Surrogate-model predictions

[estimated r2SCAN+rVV10] hexagonal Lu (10-10)/hexagonal AlN (10-10) (remark: this method failed a lab check: work of separation): work of separation = 2.61 J/m²
[estimated r2SCAN+rVV10] hexagonal Ti3SiC2 (0001)/monoclinic Co2Al9 (101): work of separation = 4.05 J/m²